Estimated by a model fitted to DFT

## beta-Si<sub>3</sub>N<sub>4</sub>, Nb–Sn defect pair (Nb<sub>Si</sub>–Sn<sub>Si</sub>)
estimated HSE06 results
binding energy E<sub>b</sub> for (Nb<sub>Si</sub>-Sn<sub>Si</sub>) (q = +1) from Nb<sub>Si</sub> (q = +1) + Sn<sub>Si</sub> (q = 0) (positive = bound): 0.07 eV

## o-HfO<sub>2</sub> [Pca2<sub>1</sub>, No. 29], W–H defect pair (W<sub>Hf</sub>–H<sub>i</sub>)
ML-estimated HSE06 results
remark: shallow levels aren't counted
E(4−/5−) - E<sub>VBM</sub>: 5.5 eV

## alpha-quartz SiO<sub>2</sub>, Ga–Li defect pair (Ga<sub>O</sub>–Li<sub>i</sub>)
ML-estimated HSE06 results
binding energy E<sub>b</sub> for E<sub>F</sub> at the VBM (positive = bound): -1.53 eV

## α-Al2O3 [R-3c], Ag on Al's site next to Zn on Al's site
ML-estimated HSE06 results
binding energy E<sub>b</sub> for E<sub>F</sub> at the CBM (positive = bound): -0.82 eV

## C [Fd-3m], Mg on C's site next to Sc on C's site
ML-estimated HSE06 results
remark: shallow levels aren't counted
E(0/−) - E<sub>VBM</sub>: 2.58 eV

## HfSiO<sub>4</sub> [I4<sub>1</sub>/amd, No. 141], Mo–P defect pair (Mo<sub>Si</sub>–P<sub>Hf</sub>)
ML-estimated HSE06 results
remark: shallow levels aren't counted
E(+/−) - E<sub>VBM</sub>: 4.34 eV

## HfZrO4 [Pc], Sr on Hf's site next to W on Hf's site, an ordered alloy
surrogate HSE06 results
binding energy E<sub>b</sub> for Fermi level at the host's own trapped hole's level (positive = bound): -0.23 eV

## c-Si, Ag–B defect pair (Ag<sub>Si</sub>–B<sub>Si</sub>)
ML-HSE06 results
remark: shallow levels aren't counted
E(+/0) - E<sub>VBM</sub>: 0.08 eV

## cubic Sc<sub>2</sub>O<sub>3</sub> [Ia-3, No. 206], La–Ni defect pair (La<sub>Sc</sub>–Ni<sub>i</sub>)
ML-predicted HSE06 results
binding energy E<sub>b</sub> for (La<sub>Sc</sub>-Ni<sub>i</sub>) (q = +2) from La<sub>Sc</sub> (q = 0) + Ni<sub>i</sub> (q = +2) (positive = bound): 0.17 eV

## cubic CdTe, Fe–Sn defect pair (Fe<sub>Cd</sub>–Sn<sub>Cd</sub>)
ML-predicted HSE06 results
binding energy E<sub>b</sub> for neutral defects (positive = bound): 0.18 eV

## 4H-SiC [P6<sub>3</sub>mc, No. 186], Mg–Na defect pair (Mg<sub>Si</sub>–Na<sub>i</sub>)
ML-estimated HSE06 results
binding energy E<sub>b</sub> for E<sub>F</sub> at the VBM (positive = bound): 0.2 eV

## cubic BN, C–Li defect pair (C<sub>i</sub>–Li<sub>i</sub>)
ML-estimated HSE06 results
binding energy E<sub>b</sub> for (C<sub>i</sub>-Li<sub>i</sub>) (q = +1) from C<sub>i</sub> (q = 0) + Li<sub>i</sub> (q = +1) (positive = bound): 1.3 eV

## wurtzite ZnO [P63mc], Cu on Zn's site next to interstitial N
estimated HSE06 results
remark: shallow levels aren't counted
E(0/−) - E<sub>VBM</sub>: 1.92 eV

## GaAs [F-43m], vanadium migration by the interstitial mechanism, zinc-blende, charge +1
surrogate r2SCAN results
migration barrier: 0.9 eV

## zinc-blende GaP, diffusion of Ga-site Cd via Ga vacancies, -4 charge state
ML-r2SCAN results
migration barrier: 2.09 eV

## wurtzite GaN [P63mc], Mg on Ga's site next to Ni on Ga's site
estimated HSE06 results
remark: shallow levels aren't counted
E(−/2−) - E<sub>VBM</sub>: 1.48 eV